Estimates, from a fitted model

# ML-estimated elastic constant c11 [gigapascals]; ML-estimated melting point T_m [kelvin]; ML-estimated bulk modulus [GPa]
K$_{0.2}$Li$_{0.8}$F (Fm-3m) | 95 1053 51
Cu$_{1.6}$Ni$_{0.4}$O | 141 1435 116
LiTm2Ta3V2O16 | 201 1667 127
PrBrO$_{4}$ | 111 1083 65
NaCl0.4F0.6 | 70 1112 36.5
Ag2F4Ge | 56 671 39.4
Nb$_{10.65}$Ni$_{2.35}$ | 259 1754 190
Pt$_{0.75}$Y$_{0.25}$B$_{5.9}$ | 408 2180 216
Al0.9Sn0.1 | 113 856 73
YbCo3 | 175 1367 119
Mg$_{9}$Nb$_{6}$Co$_{3}$WO$_{30}$ | 257 1834 165
MoC | 618 2913 351
Al$_{1.74}$Fe$_{0.18}$Ga$_{0.25}$Mn$_{0.08}$O$_{4}$Zn$_{0.74}$ | 291 1959 210
BaNaBr$_{3}$ | 39.4 912 21.3
Gd$_{4}$Ti$_{3}$O$_{12}$ | 301 2158 181
Ti$_{0.95}$Ag$_{0.05}$C$_{0.91}$ | 490 2950 234
SeSn$_{2}$ | 62 770 38.6
TaTiN$_{2}$ | 591 2937 310
PdCl | 45.4 723 35.2
CsZnF$_{3}$ | 81 991 43.3
AlTmSe4 | 85 1315 46.4
CsTaO$_{3}$ | 160 1673 65
WTaV | 338 2648 243
Cs$_{2}$Se | 23.6 919 13.8
HfMg$_{2}$Si$_{2}$ | 172 1652 89
Ga$_{3}$Ag$_{5}$Se$_{7}$ | 72 1066 48.8
Ca$_{0.1}$Yb$_{0.9}$ (Im-3m) | 26.9 1040 17.3
K2PdBr6 | 22.2 686 16.2
CsSe$_{2}$ICl$_{8}$ | 16.1 470 10.6
Hf0.12Ce0.88O2 | 379 2698 202
TaTiCo | 279 1745 185
CuGe | 148 735 102